# Neural-network predictions for real and hypothetical materials

Within ML-HSE06 with spin–orbit coupling, Al0.625Ga0.375N/In0.3125Al0.4375Ga0.25N on GaN(0001) (remark: this method failed a lab check) is found to have a conduction band step from Al$_{0.625}$Ga$_{0.375}$N to In$_{0.3125}$Al$_{0.4375}$Ga$_{0.25}$N of -1.15 eV. Within ML-HSE06 with spin–orbit coupling, a MgS$_{0.375}$Te$_{0.625}$/AlSb heterostructure (substrate: GaSb(001)) (remark: this method failed a lab check) is found to have a valence band step from AlSb to MgS$_{0.375}$Te$_{0.625}$ of -1.37 eV. Within an ML model of a dielectric-dependent hybrid with spin–orbit coupling, SrSnO3/SrHf0.5Sn0.5O3 on BiInO3(001) (remark: this method failed a lab check) is found to have a valence band step from SrHf$_{0.5}$Sn$_{0.5}$O$_{3}$ to SrSnO$_{3}$ of 0.06 eV. Within ML-r²SCAN, triclinic Na$_{8}$P$_{8}$O$_{24}$·6H$_{2}$O (P$\bar{1}$) is found to have a formation energy from the elements of -1.98 eV per atom. Within ML-r2SCAN+rVV10, the (221) face of cubic In$_{2}$O$_{3}$ (Pm$\bar{3}$n) (from the bulk band edges) is found to have an ionization potential of 6.66 eV. amorphous Zn38Mg38Ga13In11 oxide was studied in ML-r2SCAN+rVV10 (remark: a learned potential made the glass), where its Young's modulus E equals 107 GPa. Within ML-r2SCANh, monoclinic HgPbGeO$_{5}$ (C2/c) is found to have a high-frequency dielectric constant of 4.57. In6WSiAu4 (I222) was studied in ML-r2SCAN+rVV10, where its rigidity modulus equals 27.0 GPa.